Estimates for ideal, clean interfaces

[ML-r2SCAN+rVV10] film of AlF3(0001) (R-3c) on CoF2(100) (P42/mnm): work of separation (WoS) = 0.9 J/m2
[ML-r2SCAN+rVV10] Pnma MoGe2(001) on P213 CoSi(110): work of separation (WoS) = 3.6 J/m2
[ML-r2SCAN+rVV10] Fm-3m Rh(110) on F-43m AlSb(110) (remark: this method failed a lab check: work of separation): work of separation (WoS) = 3.1 J/m2
[ML-r2SCAN+rVV10] P4/mmm TiAl(101) on Fd-3m C(110) (remark: this method failed a lab check: work of separation): work of separation (WoS) = 5 J/m2
[ML-r2SCAN+rVV10] film of La2BiO2(103) (I4/mmm) on Ta2AlC(0001) (P63/mmc): work of separation (WoS) = 2.4 J/m2
[ML-r2SCAN+rVV10] film of HfSi2(001) (Cmcm) on Bi2Te2Se(0001) (R-3m) (remark: this method failed a lab check: work of separation): work of separation (WoS) = 0.6 J/m2
[ML-r2SCAN+rVV10] P63/mmc Zr2InN(10-10) on Pm-3m CsPbF3(100) (remark: this method failed a lab check: work of separation): work of separation (WoS) = 0.6 J/m2
[ML-r2SCAN+rVV10] film of CdTe(110) (F-43m) on HgCdTe2(112) (P-4m2) [zincblende (110)]: work of separation (WoS) = 0.7 J/m2
[ML-r2SCAN+rVV10] film of Pt2Si(101) (I4/mmm) on ThTe(110) (Pm-3m): work of separation (WoS) = 2.6 J/m2
[ML-r2SCAN+rVV10] film of DyH2(110) (Fm-3m) on ZnTe(110) (F-43m) (remark: this method failed a lab check: work of separation): work of separation (WoS) = 1 J/m2
[ML-r2SCAN+rVV10] film of ZrTe2(0001) (P-3m1) on CdUO4(010) (Cmmm) (remark: this method failed a lab check: work of separation): work of separation (WoS) = 0.3 J/m2
[ML-r2SCAN+rVV10] film of ScPd3(100) (Pm-3m) on Os(0001) (P63/mmc): work of separation (WoS) = 4.3 J/m2
[ML-r2SCAN+rVV10] Pna21 BeSiN2(010) on Fm-3m Rb2Te(111): work of separation (WoS) = 0.5 J/m2
[ML-r2SCAN+rVV10] film of CuSbS2(001) (Pnma) on FeSi2(110) (Cmce): work of separation (WoS) = 1.2 J/m2
[ML-r2SCAN+rVV10] film of TaIr3(100) (Pm-3m) on ZnIn2Se4(100) (I-4) (remark: this method failed a lab check: work of separation): work of separation (WoS) = 2.6 J/m2
[ML-r2SCAN+rVV10] film of Sr3Ti2O7(001) (I4/mmm) on AgScSe2(10-12) (P-3m1): work of separation (WoS) = 1 J/m2
[ML-r2SCAN+rVV10] Pm-3m NdHg(110) on Fd-3m Si(100) (remark: this method failed a lab check: work of separation): work of separation (WoS) = 2.1 J/m2
[ML-r2SCAN+rVV10] film of TiIr3(110) (Pm-3m) on MoSi2(001) (I4/mmm): work of separation (WoS) = 5.3 J/m2
[ML-r2SCAN+rVV10] film of Fe3C(010) (Pnma) on Pt2Si(101) (I4/mmm): work of separation (WoS) = 4 J/m2
[ML-r2SCAN+rVV10] film of Pt3Ge2(101) (Pnma) on SrO(100) (Fm-3m) (remark: this method failed a lab check: work of separation): work of separation (WoS) = 1.1 J/m2
[ML-r2SCAN+rVV10] film of PtGe2(010) (Pnnm) on RbI(100) (Fm-3m) (remark: this method failed a lab check: work of separation): work of separation (WoS) = 0.3 J/m2
[ML-r2SCAN+rVV10] Im-3m W(100) on R-3m Bi2Te2Se(0001) (remark: this method failed a lab check: work of separation): work of separation (WoS) = 2.3 J/m2
[ML-r2SCAN+rVV10] Cu(111) on Ca-terminated CaTiO3(010) (remark: this method failed a lab check: a work of adhesion's change between two substrates): interfacial cleavage energy = 0.9 J/m2
[ML-r2SCAN+rVV10] film of Ir(111) (Fm-3m) on NdCd(111) (Pm-3m): work of separation (WoS) = 3.8 J/m2
[ML-r2SCAN+rVV10] film of Hf(10-10) (P63/mmc) on Ti2C(111) (Fd-3m): work of separation (WoS) = 4.4 J/m2
[ML-r2SCAN+rVV10] film of ZrO2(100) (P42/nmc) on BaCeO3(001) (Pnma): work of separation (WoS) = 2.2 J/m2
[ML-r2SCAN+rVV10] film of CoB(110) (Pnma) on WB2(10-12) (P63/mmc): work of separation (WoS) = 4.3 J/m2
[ML-r2SCAN+rVV10] P4/nmm PaAs2(001) on Fm-3m CaTe(100) (remark: this method failed a lab check: work of separation): work of separation (WoS) = 0.4 J/m2
[ML-r2SCAN+rVV10] film of Pd2Ge(11-21) (P-62m) on TiO2(100) (P42/mnm) (remark: this method failed a lab check: work of separation): work of separation (WoS) = 0.7 J/m2
[ML-r2SCAN+rVV10] film of Pd16S7(110) (I-43m) on CrSi2(10-10) (P6222) (remark: this method failed a lab check: work of separation): work of separation (WoS) = 3.8 J/m2
[ML-r2SCAN+rVV10] film of Fe3Al2Si4(010) (Cmcm) on 4H SiC(11-20) (remark: this method failed a lab check: work of separation): work of separation (WoS) = 2.5 J/m2
[ML-r2SCAN+rVV10] film of PaAs(100) (Fm-3m) on Zr5Ge3(10-10) (P63/mcm): work of separation (WoS) = 2.9 J/m2